Surrogate-model predictions

baddeleyite-type hafnium oxide, As(O)–Cu(i) center
functional: ML-HSE06
remark: shallow levels aren't counted
transition level (0/2−) above E_v: 5.02 eV

4H-SiC (P63mc), C on Si's site next to interstitial Co
functional: ML-predicted HSE06
remark: shallow levels aren't counted
double donor level (2+/+) above E_v: 1.11 eV

α-alumina, F(O)–Te(O) center
functional: estimated HSE06
remark: shallow levels aren't counted
transition level (+/−) above E_v: 7.06 eV

cubic yttrium oxide (Ia-3), As(O)–Si(O) center
functional: ML-HSE06
remark: shallow levels aren't counted
transition level (7+/5+) above E_v: 0.81 eV

alpha-quartz germanium dioxide, Ni(Ge)–Cu(i) center
functional: surrogate HSE06
remark: shallow levels aren't counted
double donor level (2+/+) above E_v: 0.61 eV

rutile tin dioxide, C(O)–La(Sn) center
functional: ML-predicted HSE06
remark: shallow levels aren't counted
transition level (5+/3+) above E_v: 1.73 eV

fluorite calcium fluoride, S(F)–Y(Ca) center
functional: estimated HSE06
remark: shallow levels aren't counted
transition level (4+/2+) above E_v: 1.97 eV

2H-tungsten diselenide, Li(W)–Sn(W) center
functional: estimated HSE06
remark: shallow levels aren't counted
acceptor level (0/−) above E_v: 0.19 eV

ceria (CeO2) (Fm-3m), C on O's site next to O on Ce's site
functional: surrogate HSE06
remark: shallow levels aren't counted
donor level (+/0) above E_v: 2.67 eV

β-silicon nitride, Ba(Si)–Zr(Si) center
functional: ML-estimated HSE06
remark: shallow levels aren't counted
acceptor level (0/−) above E_v: 1.97 eV

wurtzite aluminum nitride (P63mc), Li(Al)–Na(Al) center
functional: ML-estimated HSE06
remark: shallow levels aren't counted
double acceptor level (−/2−) above E_v: 1.93 eV

rutile titanium dioxide, Cl(i)–Cr(i) center
functional: ML-estimated HSE06
remark: shallow levels aren't counted
acceptor level (0/−) above E_v: 3.12 eV